{"formula": "Zn2ReP2 (1 1 0)", "sg": "I4/mmm", "xc": "ML-DFT-r2SCAN", "surface formation energy [J/m²]": 0.5}